Within an ML model of a dielectric-dependent hybrid + spin-orbit coupling, PbHfO3/BaSnO3 on KTa0.5Sb0.5O3(001) (remark: this method failed a lab check) is found to have a hole barrier from the first layer into the second of 1.43 eV.
SnGa4Cr3Mn4O20 (Cmm2) was studied in ML-r2SCAN meta-GGA, where its electronic permittivity equals 6.10.